Estimates for ideal, clean interfaces

YAg(100) on a MgH₂(110) substrate
functional: estimated r²SCAN+rVV10
remark: this method failed a lab check: work of separation
work of separation: 1.6 J/m2

P213 RhSi(111) on Pm-3m HfIr3(111)
functional: estimated r²SCAN+rVV10
work of separation: 4.2 J/m2

P-421c Pd4Se(001) on P21/m ZrTe3(001)
functional: estimated r²SCAN+rVV10
work of separation: 1.7 J/m2

YNi₂(111) on a FeGa₃(111) substrate
functional: estimated r²SCAN+rVV10
remark: this method failed a lab check: work of separation
work of separation: 3.5 J/m2

LaPb₃(100) on a Mo₃B₂(100) substrate
functional: estimated r²SCAN+rVV10
work of separation: 2.5 J/m2

MgAu(111) on a ZrRu(100) substrate
functional: estimated r²SCAN+rVV10
work of separation: 3 J/m2

Be₂C(111) on a Cu₂ZnGeSe₄(103) substrate
functional: estimated r²SCAN+rVV10
work of separation: 0.6 J/m2

YGe₃(010) on an AlP(110) substrate
functional: estimated r²SCAN+rVV10
remark: this method failed a lab check: work of separation
work of separation: 1.6 J/m2